Surrogate-model predictions

estimated r2SCAN+rVV10 run on Fm-3m Co(110) on P4/mmm TiAlN2(110) [rock salt (100)] finished: work of separation = 2.58 J m-2
estimated r2SCAN+rVV10 run on Rb2CaH4(001)/Bi2Te3(0001) interface finished: work of separation = 0.17 J m-2
estimated r2SCAN+rVV10 run on C2/m CuAl(001) on I4mm Pb2ZrTiO6(110) [perovskite (100)] (remark: this method failed a lab check: work of separation) finished: work of separation = 2.03 J m-2
estimated r2SCAN+rVV10 run on C-terminated tungsten carbide-type WC(0001) covered by CuPd(110) (remark: this method has passed no lab check, and failed one on pairs that react) finished: work of separation = 4.38 J m-2
estimated r2SCAN+rVV10 run on Pm-3n Mo3Ga(100) on Im-3m Nb(100) finished: work of separation = 4.71 J m-2
estimated r2SCAN+rVV10 run on Fm-3m ZrC(100) on P6/mmm ZrB2(10-11) finished: work of separation = 2.75 J m-2
estimated r2SCAN+rVV10 run on MoB(001)/PtSn2(110) interface finished: work of separation = 2.23 J m-2
estimated r2SCAN+rVV10 run on Ta2B(101)/YbHg(110) interface finished: work of separation = 2.62 J m-2
estimated r2SCAN+rVV10 run on FePt(100)/Tb2O2Te(101) interface (remark: this method failed a lab check: work of separation) finished: work of separation = 1.95 J m-2
estimated r2SCAN+rVV10 run on PrB6(111)/MgTiO3(0001) interface (remark: this method failed a lab check: work of separation) finished: work of separation = 0.84 J m-2
estimated r2SCAN+rVV10 run on NbRu(101)/Ag(110) interface finished: work of separation = 2.55 J m-2
estimated r2SCAN+rVV10 run on MoN(10-10)/NiMnSb(110) interface finished: work of separation = 2.5 J m-2
estimated r2SCAN+rVV10 run on C(0001) (graphite type) covered by Ag(001) (remark: this method failed its lab check) finished: work of separation = 0.45 J m-2
estimated r2SCAN+rVV10 run on Mo3Ge(100)/ThN(110) interface finished: work of separation = 3.19 J m-2
estimated r2SCAN+rVV10 run on Pa-3 MgTe2(100) on C2/c BiVO4(010) finished: work of separation = 0.92 J m-2
estimated r2SCAN+rVV10 run on Mo(110)/NdSb(100) interface finished: work of separation = 2.39 J m-2